Values estimated by a neural network for known or invented materials

When Sr4Pd3O10 (I4/mmm, tetragonal) is calculated with ML-DFT (r2SCAN), the mean lattice thermal conductivity with one isotope of each element at 300 K by the Boltzmann equation in r2SCAN is 3.8 W/(m K).

We ran ML-DFT (r2SCAN) on the (100) Co3Si2Sn2 surface (Immm, orthorhombic) and found that its surface energy is 1.14 J/m2.

We ran ML-r2SCAN+rVV10 on monolayer BiOI on Cu3Au(111) and found that its unrelaxed work of separation is 0.47 J/m².

We ran ML-hybrid DFT (HSE06) on LiCuZnIn2Te5 (P1, triclinic) and found that its estimated band gap is 1.66 eV.

We ran ML-hybrid DFT (HSE06) on Nb-site In in Hf2ZrNb9O18 (P-1, triclinic) (remark: further charges may be stable) and found that its transition level above valence band (0/-1) is 0.80 eV.

We ran ML-DFT (r2SCAN) on orthorhombic YPdAl and found that its energy of formation is -0.92 eV/atom.

We ran ML-r2SCAN+rVV10 with HSE06 band edges on Cd-site In in Cd2ZnSe2S (Cmc2_1, orthorhombic) (remark: further charges may be stable) and found that its transition level above valence band (+1/0) is 2.02 eV.

We ran ML-r2SCAN with HSE06 band edges on Si(001) covered by W5Si3, with B segregated at the interface (remark: this method failed a lab check) and found that its electron barrier is 0.60 eV.

We ran ML-DFT (r2SCAN) on the interface between GaCo and SiO2 (remark: a learned potential made the glass) and found that its unrelaxed work of separation is 0.10 J/m².

We ran ML-DFT (r2SCAN) on orthorhombic CaBi2Nb2O9 and found that its electronic permittivity is 5.35.

When K2ZnSn (Cmcm, orthorhombic) is calculated with ML-r2SCAN and r2SCAN+rVV10, the electronic permittivity is 9.7.

When GaMn7O12 (Cm) is calculated with ML-hybrid DFT (HSE06), the hole mass is 2.08 m_e.

When NbBiO4 (Pnma, orthorhombic) is calculated with ML-r2SCAN+U, the hole mass is 2.23 m_e.

We ran ML-hybrid DFT (HSE06) on Ca5Y2Mg5Sc2O16 (C2, monoclinic) and found that its estimated band gap is 5.76 eV.

We ran ML-r2SCAN+rVV10 on the (101) Y3BiO6 surface (Ibca, orthorhombic) and found that its ionization energy is 4.63 eV.

When the CaxPb1−xSnO3 (x = 0.5)/PbTiO3 interface on a (001) KTa0.75Sb0.25O3 substrate is calculated with an ML model of a dielectric-dependent hybrid + spin-orbit coupling (remark: this method failed a lab check), the hole barrier from the first layer into the second is -0.43 eV.

When a Sn(100)/K2NiF4-structured Sr2TiO4(001) stack is calculated with ML-r2SCAN+rVV10 with HSE06 band edges, the electron barrier is 0.33 eV.

We ran ML-r2SCAN+rVV10 on a dilute Ga solute in Bi (R-3m, rhombohedral) and found that its heat of solution from its element is 0.59 eV.

When Sr2S (P4/mmm, tetragonal) is calculated with ML-r2SCAN+rVV10, the estimated band gap is 0.00 eV.

When a Sb-on-In antisite defect in Na6InGa2Sb3P2 (P6_3mc, hexagonal) is calculated with ML-DD-RSH-CAM (remark: further charges may be stable), the transition level above valence band (0/-1) is 1.18 eV.

We ran ML-r2SCAN+rVV10 on amorphous Te61Nb22Ti15Ta2 oxide (remark: a learned potential made the glass) and found that its Young's modulus is 58 GPa.

When the (11-20) Y11Cu6As2Pd2 surface (P6_3, hexagonal) is calculated with ML-DFT (r2SCAN), the surface energy is 1.19 J/m2.

When the (001) surface of Cr2Nb4N3I2Si4 (C2/m) is calculated with ML-r2SCAN+D4, the surface energy is 0.09 J/m2.

We ran ML-DFT-PBEsol on FMnSb2 (P4/nmm, tetragonal) and found that its phonon-limited resistivity at 300 K is 49 μΩ cm.